Machine-learned estimates follow: all values approximate what the named method would give, and none is a calculation or measurement. Some random noise has been added.

The ML-predicted HSE06 functional places the defect-defect binding energy for SrTiO3 (I4/mcm) with Sc at an interstitial site sitting right next to interstitial Al (remark: all defects neutral) at 0.03 eV.
The entry for Mo at an interstitial site and the O monovacancy on neighbouring sites in hafnon, HfSiO4 records the ML-predicted HSE06 binding energy (neutral pair relative to its separate neutral parts, positive if bound) as about 3.39 eV.
Estimated pair binding energy (energy of the isolated neutral defects minus that of the neutral pair) for the Hf interstitial and an extra Pt atom between lattice sites side by side in hafnon, HfSiO4 (ML-predicted HSE06): 3.03 eV.
In ML-predicted HSE06, the association energy (energy released on pairing, with all species neutral) associated with an extra Nb atom between lattice sites immediately neighbouring Ru at an interstitial site in zinc-blende ZnTe is 2.2 eV.
When zinc-blende CdTe with the S_Te substitutional defect sitting right next to substitutional O on the Te site is treated with ML-predicted HSE06, the neutral-pair binding energy (positive when the pair is more stable than its separate neutral parts) is about 0.1 eV.
ML-predicted HSE06 puts the pairwise binding energy for a single Mn atom replacing Zn and Pd occupying one Zn site on neighbouring sites in ZnSe (remark: all defects neutral) at 1.3 eV.
If you need the neutral-state binding energy for Sr at a site normally held by Ga and a vacancy left by a missing O atom side by side in β-Ga2O3, ML-predicted HSE06 gives 3.9 eV.
Entry for the Br-on-Se substitution paired with substitutional P on the Se site at nearest-neighbour distance in WSe2 (P63/mmc): ML-predicted HSE06 neutral binding energy (referenced to the two isolated neutral defects, positive if pairing is favoured) = about 1.23 eV.
Applied to interstitial Zn adjacent to the Ag interstitial in ZnS (remark: all defects neutral), ML-predicted HSE06 gives the pair binding energy as 0.25 eV.
Density functional theory with ML-predicted HSE06 puts the neutral-pair binding energy for the Hf interstitial taken up by a vacant Ga site in zinc-blende GaP at 5.0 eV.
Checked the ML-predicted HSE06 pair dissociation energy (energy needed to split the neutral pair into isolated neutral defects) for the nearest-neighbour pair of one Sc atom in an interstitial position and one C atom in an interstitial position in diamond and got 4.8 eV.
For a system consisting of bulk 2H-WSe2 with the Cu interstitial sitting right next to the Ni interstitial, the ML-predicted HSE06 neutral-state binding energy is about 0.4 eV.
Density functional theory with ML-predicted HSE06 puts the pairing energy (isolated neutral defects minus neutral pair, positive if bound) for the Sb-on-O substitution immediately neighbouring one As atom in place of a host O atom in cuprite Cu2O at -0.1 eV.
ML-predicted HSE06 | interstitial Ni and the N_i defect on neighbouring sites in rhombohedral LaAlO3 | pair dissociation energy (energy needed to split the neutral pair into isolated neutral defects) | 4.50 eV
For a single Pd atom replacing N adjacent to the Mo_i defect in orthorhombic Si2N2O (remark: all defects neutral), the pairwise binding energy at the ML-predicted HSE06 level of theory is about 4.2 eV.
